{"compound": "rhombohedral BiBAuS4", "space_group": "R-3m, #166", "method": "ML-HSE06+D3", "predicted electronic band gap [eV]": 0.00}
{"compound": "Ti3Tc electrode on a-HfO2", "method": "ML-r2SCAN meta-GGA", "remark": "a learned potential made the glass; this method failed a lab check", "effective gate work function φ_m,eff [eV]": 3.58}